Surrogate-model predictions

hexagonal NbB₂ (101̄1) with a hexagonal LaCu₂ (0001) overlayer by ML-r2SCAN+rVV10 -> work of separation 2.83 J m⁻²
I4/mmm In(101) on Fdd2 Au2O3(100) by ML-r2SCAN+rVV10 (remark: this method failed a lab check: work of separation) -> work of separation 3.47 J m⁻²
cubic CdSe (100) with a cubic TmTl (110) overlayer by ML-r2SCAN+rVV10 (remark: this method failed a lab check: work of separation) -> work of separation 1.4 J m⁻²
Ni(001) on HfO2(001) (tetragonal zirconia structure) by ML-r2SCAN+rVV10 (remark: this method failed a lab check: a work of adhesion's change between two substrates) -> work of separation 1.63 J m⁻²